Surrogate-model predictions

formula  functional  remark  work of separation [J m⁻²]
HoTl (110) (Pm-3m) on a Rb2PtC2 (10-10) (P-3m1) substrate  ML-r²SCAN+rVV10  this method failed a lab check: work of separation  0.5
Sr3GeO (100) (Pnma) on a La2O2Se (0001) (P-3m1) substrate  ML-r²SCAN+rVV10  -  0.6
BiOI (001) (P4/nmm) on a GeF2 (100) (P212121) substrate  ML-r²SCAN+rVV10  -  0.1
Pm (0001) (P63/mmc) on a LaGaO3 (001) (Pnma) substrate  ML-r²SCAN+rVV10  this method failed a lab check: work of separation  2.1